In3SiPd8Au12 in P4/mmm by ML-r2SCAN meta-GGA => interband contribution to ε2 at 2 eV 14.1
Ag2(NH3)4SO4 in P-421c by ML-r2SCAN+rVV10 shifted to the HSE06 gap => n(589 nm) 1.71
RbTl2In3F12 in R-3m by ML-r2SCAN meta-GGA => hole effective mass along the c axis 19.4 m₀
Mg4In3Ga in P4/mmm by ML-r2SCAN meta-GGA => volumetric mass density 4.85 g/cm³
Ca4GeO6 in R-3c by ML-r2SCAN meta-GGA => crystal binding energy relative to isolated atoms 5.48 eV/atom
Mn3Tl2V3Fe2Cu5O20 in P-1 by ML-HSE06 hybrid DFT => electronic zero-frequency reflectivity R(0) 0.155
HfGeMo6S12O4 in Ccc2 by ML-r2SCAN + spin-orbit coupling => linear spin-splitting coefficient for holes 0.0759 eV Å
InRuP4 in Cmmm by ML-r2SCAN meta-GGA => root mean square (RMS) electron velocity on the Fermi surface 4.48 ×10⁵ m/s
Ca2NiBa in P21/m by ML-r2SCAN meta-GGA => 400–700 nm absorption cross section per volume of a sphere in water in the small-particle limit 33.5 μm²/μm³
BiCrSe3 in P21/m, at T = 300 K by ML-r2SCAN+rVV10 => lattice thermal conductivity κL 4.3 W/(m K)
NbIn4Ni8Sb3O24 in Cmcm by ML-r2SCAN meta-GGA => frequency of the strongest IR mode 483 cm⁻¹
CaRh3Y2 in P6/mmm by ML-r2SCAN meta-GGA => interband contribution to ε2 at 1.25 eV 27.6